Estimates from a network trained on simulations for possibly hypothetical materials (not first-principles results):

- orthorhombic B5BrMg8N10 (Imma): ML-DFT-r2SCAN hole effective mass mh* 4 m_e
- cubic Cl6Fr2InY (Fm-3m): ML-r2SCAN+rVV10 hole effective mass mh* 0.8 m_e
- RbTlCr2O8 (P-3): ML-DFT-r2SCAN hole effective mass mh* 4 m_e
- monoclinic HfLaN3 (C2/m): ML-DFT-r2SCAN hole effective mass mh* 1.1 m_e